{"formula": "BaAl2O4", "sg": "R-3c", "xc": "ML-r²SCAN", "elastic stiffness constant C13 [GPa]": 59}
{"formula": "Y2Co2B2CN", "sg": "P4mm, No. 99", "xc": "ML-r²SCAN", "elastic stiffness constant C13 [GPa]": 116}
{"formula": "Ba2Sr3Ga10Pd5Pt5", "sg": "C2/m, No. 12", "xc": "ML-r²SCAN", "elastic stiffness constant C13 [GPa]": 53}
{"formula": "ScNi3", "sg": "Cmcm", "xc": "ML-r²SCAN", "elastic stiffness constant C13 [GPa]": 117}
{"formula": "Na2SrB4N4H20", "sg": "I41/a", "xc": "ML-r²SCAN", "elastic stiffness constant C13 [GPa]": 13}
{"formula": "SrAl4O7", "sg": "C2/c", "xc": "ML-r²SCAN", "elastic stiffness constant C13 [GPa]": 80}
{"formula": "Mn2SrGa", "sg": "P4/mmm, No. 123", "xc": "ML-r²SCAN", "elastic stiffness constant C13 [GPa]": 26}
{"formula": "ErPdAu", "sg": "P-62m, No. 189", "xc": "ML-r²SCAN", "elastic stiffness constant C13 [GPa]": 97}
{"formula": "Tm9Zn3Ga3Se14S7", "sg": "P4/mmm, No. 123", "xc": "ML-r²SCAN+rVV10", "elastic stiffness constant C13 [GPa]": 39}
{"formula": "Zr6Zn23C", "sg": "P-4c2, No. 116", "xc": "ML-r²SCAN", "elastic stiffness constant C13 [GPa]": 81}
{"formula": "SrCaZr", "sg": "Cmcm, No. 63", "xc": "ML-r²SCAN", "elastic stiffness constant C13 [GPa]": 14}
{"formula": "AgPO3", "sg": "R3m", "xc": "ML-r²SCAN", "elastic stiffness constant C13 [GPa]": 44}
{"formula": "TiMo3Zn2C2", "sg": "P3m1", "xc": "ML-r²SCAN", "elastic stiffness constant C13 [GPa]": 131}
{"formula": "HfFeAs2", "sg": "P4/nmm, No. 129", "xc": "ML-r²SCAN", "elastic stiffness constant C13 [GPa]": 84}
{"formula": "Ca4TiNb6Ag2S16", "sg": "I-42m, No. 121", "xc": "ML-r²SCAN+rVV10", "elastic stiffness constant C13 [GPa]": 47}
{"formula": "KZn2(BO3)Br2", "sg": "R32, No. 155", "xc": "ML-r²SCAN", "elastic stiffness constant C13 [GPa]": 17}
{"formula": "Ba3MnRhO6", "sg": "R-3c, No. 167", "xc": "ML-r²SCAN", "elastic stiffness constant C13 [GPa]": 63}
{"formula": "InGeSbS", "sg": "R3m, No. 160", "xc": "ML-r²SCAN+rVV10", "elastic stiffness constant C13 [GPa]": 18}
{"formula": "Ba2La3AlSi7B", "sg": "Ibam, No. 72", "xc": "ML-r²SCAN", "elastic stiffness constant C13 [GPa]": 39}
{"formula": "CaMn(CN)3", "sg": "P-1, No. 2", "xc": "ML-r²SCAN", "elastic stiffness constant C13 [GPa]": 40}
{"formula": "La5Zn4Ga", "sg": "P4/mmm", "xc": "ML-r²SCAN", "elastic stiffness constant C13 [GPa]": 40}
{"formula": "Mg2NiAu3Al2", "sg": "P3m1, No. 156", "xc": "ML-r²SCAN", "elastic stiffness constant C13 [GPa]": 70}
{"formula": "InGa2Fe6Co2Pt2", "sg": "P-3m1, No. 164", "xc": "ML-r²SCAN", "elastic stiffness constant C13 [GPa]": 94}
{"formula": "KLaSiS4", "sg": "P21/m", "xc": "ML-r²SCAN+rVV10", "elastic stiffness constant C13 [GPa]": 16}
{"formula": "Sc2NSe", "sg": "R-3m", "xc": "ML-r²SCAN", "elastic stiffness constant C13 [GPa]": 75}
{"formula": "FeRu2Ge2", "sg": "I4/mmm, No. 139", "xc": "ML-r²SCAN", "elastic stiffness constant C13 [GPa]": 135}
{"formula": "SnV2Se6", "sg": "Cm, No. 8", "xc": "ML-r²SCAN+rVV10", "elastic stiffness constant C13 [GPa]": 18}
{"formula": "SrMgF4", "sg": "I41/amd", "xc": "ML-r²SCAN", "elastic stiffness constant C13 [GPa]": 50}
{"formula": "RuCu3Sn4", "sg": "P4/mmm, No. 123", "xc": "ML-r²SCAN", "elastic stiffness constant C13 [GPa]": 82}
{"formula": "Ca5Ni2In4", "sg": "Cmcm, No. 63", "xc": "ML-r²SCAN", "elastic stiffness constant C13 [GPa]": 32}
{"formula": "AgGd(SeO4)2", "sg": "C2/m, No. 12", "xc": "ML-r²SCAN", "elastic stiffness constant C13 [GPa]": 26}
{"formula": "Na5LaMo4S16", "sg": "Pm, No. 6", "xc": "ML-r²SCAN", "elastic stiffness constant C13 [GPa]": 15}